ML-HSE06 with spin–orbit coupling gives the Ge/Si1−xGex (x = 0.1875) heterojunction, strained to Si (001) (remark: this method failed a lab check) an electron barrier from the first layer into the second of -0.34 eV.
ML-HSE06 with spin–orbit coupling predicts that ZnSe0.25Te0.75/In0.5625Al0.375Ga0.0625As0.625P0.375 on ZnTe(001) (remark: this method failed a lab check) has an electron barrier from the first layer into the second of -0.59 eV.